a-Nb0.8Hf0.2O1.75N0.44 gate dielectric on 4H-SiC
functional: ML-r2SCAN with hybrid band edges
remark: a learned potential made the glass; this method failed a lab check
electron barrier: -0.60 eV

a-HfO2 gate dielectric on 4H-SiC
functional: ML-r2SCAN with hybrid band edges
remark: a learned potential made the glass; this method failed a lab check
electron barrier: 0.88 eV